Properties predicted by machine learning (not first-principles results)

With ML-r²SCAN+rVV10 with HSE06 band edges, we obtain for ZnPdF6 (0001) (R-3) on CdTe (111)A (F-43m), fit 2 a valence band lineup (ZnPdF6 measured from CdTe) of -3.09 eV. With ML-hybrid DFT (HSE06), we obtain for BaRa7Cu4Ge8O28 (P21/m) a predicted energy band gap of 3.87 eV. Calculations on K2NaI3 (P-421m) with ML-r²SCAN+rVV10 yield a bulk modulus of 12.9 GPa. With ML-DFT (r2SCAN), we obtain for an YH2/Ga2AsP (001) Schottky junction an interfacial energy of -0.46 J/m2. Calculations on amorphous Si15Ge7Se78 with ML-DFT (r2SCAN) (remark: a learned potential made the glass) yield a dielectric constant κ (static) of 6.73. Calculations on Sc12Al8Ag3Au (P-4m2) with ML-DFT (r2SCAN) yield a bulk modulus of 84 GPa. With ML-r²SCAN+U, we obtain for Ca2YMn2AlO7 (Ima2) an electron band mass of 0.52 m0. Calculations on the La0.5Y0.5Al0.75Sc0.25O3–LaIn0.5Al0.5O3 heterointerface, (001) orientation, at the in-plane lattice constant of LaGa0.75Sc0.25O3 with an ML model of a dielectric-dependent hybrid + spin-orbit coupling (remark: this method failed a lab check) yield a valence band lineup (La0.5Y0.5Al0.75Sc0.25O3 measured from LaAl0.5In0.5O3) of -0.01 eV. With ML-DFT (r2SCAN), we obtain for the (101) surface of Na2MgS2 (Ibam) (from the bulk band edges) a VBM depth below vacuum of 5.04 eV. With ML-DFT (r2SCAN), we obtain for a film of MgPd on amorphous ZrO2 (remark: a learned potential made the glass) an unrelaxed work of separation of 1.87 J/m2. Calculations on the Mn–Zn antisite pair in NbMn4Zn (F-43m) (charge: 0) with ML-DFT (r2SCAN) yield a swap energy ΔE_swap for two nearby atoms of 0.27 eV. Calculations on amorphous Si89Sc7Ta4 oxynitride with 18% N with an ML model of a learned potential yield a density (d) of 2.70 g/cm^3. Calculations on Li2PdO2 (011) (Immm) covered by TiSe2 (0001) (P-3m1) with ML-r²SCAN+rVV10 with HSE06 band edges (remark: this method failed a lab check) yield a Schottky barrier height for electrons of 2.12 eV. Calculations on LaAlO3 (10-14) (R-3c) covered by PrPt2 (110) (Fd-3m) with ML-r²SCAN+rVV10 with HSE06 band edges (remark: this method failed a lab check; 4f levels left out) yield a Schottky barrier height for electrons of 1.74 eV. With ML-HSE06 on a learned potential's paths, we obtain for C diffusion via vacancies in C5H11NO (Fdd2) (ion charge: 3, path: the easiest) a migration energy ΔEm of 1.06 eV. Calculations on the Ga0.75In0.25As–Hg0.625Zn0.25Mg0.125S heterointerface, (001) orientation, at the in-plane lattice constant of GaAs with ML-HSE06 + spin-orbit coupling (remark: this method failed a lab check) yield a conduction band lineup (Hg0.625Zn0.25Mg0.125S measured from In0.25Ga0.75As) of -0.65 eV. With ML-DFT (r2SCAN), we obtain for MgTa2O6 (P63/mcm) an ε_elec from r2SCAN of 4.21. Calculations on VCu4Au5 (P4/mmm) with ML-DFT (r2SCAN) yield a Drude plasma energy ħΩ_p of 5.27 eV. Calculations on RbLiCd3S4 (Imm2) with ML-r²SCAN+rVV10 yield a formation enthalpy of -1.02 eV/atom. Calculations on a film of Tc3Pb on amorphous HfO2 with ML-DFT (r2SCAN) (remark: a learned potential made the glass; this method failed a lab check) yield a metal gate effective work function of 4.27 eV. Calculations on a stack of two CuO2NF2Br monolayers with ML-r²SCAN+rVV10 (remark: this method failed a lab check) yield an interlayer separation energy of 0.236 J/m2. With ML-hybrid DFT (HSE06), we obtain for CsCaYBr6 (P3121) a predicted energy band gap of 5.69 eV. Calculations on a-Si–W–O (29.9 at.% Si, 2.6 at.% W and 67.5 at.% O) with ML-DFT (r2SCAN) (remark: a learned potential made the glass) yield a dielectric constant κ (static) of 4.09. With ML-r²SCAN+rVV10 with HSE06 band edges, we obtain for Ag (111) on a lithium niobate-structured LiNbO3 (11−20) substrate a Schottky barrier height for electrons of 0.77 eV. With ML-r²SCAN+rVV10, we obtain for bilayer ThPdS4 (remark: this method failed a lab check) an interlayer separation energy of 0.342 J/m2. With ML-DFT (r2SCAN), we obtain for a neutral La vacancy in LaMgZn2Al (I-4m2) (La-rich) an energy of formation of 4.07 eV. With ML-r²SCAN with HSE06's shift, we obtain for a-Hf–Ta–Sr–O (17.9 at.% Hf, 10.6 at.% Ta, 4.6 at.% Sr and 66.9 at.% O) (remark: a learned potential made the glass; this method failed a lab check) a predicted Tauc gap of 5.03 eV. Calculations on a dilute Al solute in Hf (P63/mmc) with ML-DFT (r2SCAN) yield a solution energy referenced to the solute's elemental chemical potential of -0.63 eV. With ML-DFT (r2SCAN), we obtain for VGe2(11-21) (P6222) an E_vac − EF of 4.35 eV. Calculations on Cr3Sn2Hg9Ge4Te18 (C2/m) with ML-r²SCAN+rVV10 yield a formation enthalpy of -0.14 eV/atom. With ML-DFT (r2SCAN), we obtain for a film of Ga3Hf on amorphous ZrO2 (remark: a learned potential made the glass) an unrelaxed work of separation of 1.28 J/m2. With ML-hybrid DFT (HSE06), we obtain for a-AsS (atomic ratio As:S = 76:24) (remark: a learned potential made the glass) a predicted gap without tail states of 1.88 eV.